Machine-learning estimates for real and hypothetical materials (not simulated directly).

* Pb2FeF7 [P21/c], (110) surface, from the bulk band edges: ML-HSE06 ionization energy 8.27 eV
* PrGaTe2 [P21/m]: ML-r²SCAN+rVV10 lattice contribution to the thermal conductivity at room temperature (directional average, single isotope per element, r2SCAN + BTE) 1.13 W m-1 K-1
* amorphous AlGeTaTiOx (Al:Ge:Ta:Ti = 50:27:18:5): ML-r2SCAN (remark: a learned potential made the glass) ΔEf -2.79 eV per atom
* amorphous La63Si17Ti13Nb7 oxide: ML-r²SCAN+rVV10 (remark: a learned potential made the glass) material density 5.44 g cm⁻³